trigonal MgIn7Cu3Rh2 in #162 was studied in ML-DFT-r2SCAN, where its electrical resistivity at 300 K equals 14 μΩ cm.
Within ML-DFT-r2SCAN, WB2C2 in P-6m2 is found to have a plasma frequency of 2.7 eV.
the ML MoSSe (Se side down)/Au(100) interface was studied in ML-r²SCAN+rVV10 with HSE06 band edges (remark: this method failed a lab check), where its electron Schottky barrier equals 0.9 eV.
Pm-3m BaMoO3(110) on P63/mmc Nb4AlC3(0001) was studied in ML-r²SCAN+rVV10 (remark: this method failed a lab check), where its interface separation energy equals 2.6 J/m^2.
Within ML-DFT-HSE06, monoclinic Ce2PuCu3Br6Cl12 in #12 is found to have an estimated VBM–CBM gap of 1.7 eV.
The (110) surface of tetragonal LaZrTi in #129 was studied in an ML model of the study of adsorption in HSE06+D4 (starting from r²SCAN's structures), where its E_ads of CO (HSE06+D4) equals -3.6 eV.
Within ML-r²SCAN+rVV10, tetragonal In15TcSe16S8 in #82 (remark: without LO-TO splitting) is found to have a top zone-centre optical mode of 322 cm^-1.
rhombohedral Rb3Cu3Sb2 in #166 was studied in ML-r²SCAN and r²SCAN+rVV10, where its high-frequency relative permittivity equals 6.8.
Li16Hg8Al16Se37N2 in P1 was studied in ML-DFT-r2SCAN, where its compression modulus equals 43 GPa.
The (110) surface of tetragonal Ba2Sc2O5 in #123 (from the bulk band edges) was studied in ML-DFT-r2SCAN, where its ionization potential (IP) equals 4.2 eV.
The (1-10) surface of triclinic Cr4In in #2 was studied in ML-RPBE, where its electron work function equals 4.1 eV.
Within ML-DFT-r2SCAN, neutral V_Si in tetragonal SiTa4Se8 in #119 (Si-rich regime) is found to have a formation energy of 0.6 eV.